Surrogate-model predictions

HfO2 (space group Pca21), C on Hf's site next to W on Hf's site; surrogate DFT-HSE06; binding energy (positive if they attract) (Fermi level at mid-gap): 1.03 eV
4H-CSi (space group No. 186), Zn(C)-Ge(Si) associate; ML-predicted DFT-HSE06 (remark: shallow levels aren't counted); transition level above valence band (-1/-2): 1.85 eV
diamond cubic Si (space group Fd-3m), Au on Si's site next to Au on Si's site; estimated DFT-HSE06; binding energy (positive if they attract) (Au_Si(0) + Au_Si(0) → Au_Si–Au_Si(0)): 1.57 eV